{"compound": "SrMn(SeO4)2", "space_group": "R-3", "method": "ML-r²SCAN+U", "stiffness matrix element C12 [GPa]": 50}
{"compound": "Mg2Cd2TeSe3", "space_group": "No. 5", "method": "ML-r²SCAN+rVV10", "stiffness matrix element C12 [GPa]": 40}
{"compound": "Co8CuZr3", "space_group": "No. 160", "method": "ML-DFT-r2SCAN", "stiffness matrix element C12 [GPa]": 146}
{"compound": "Mg4TeS3", "space_group": "No. 60", "method": "ML-r²SCAN+rVV10", "stiffness matrix element C12 [GPa]": 39}